Neural-network predictions for known or invented materials

Calculations on Be3In4Co3SeS11 (space group P-1) (at 300 K) with ML-DFT-r2SCAN yield a median group velocity v_g of the heat carriers of 2.4 km s⁻¹.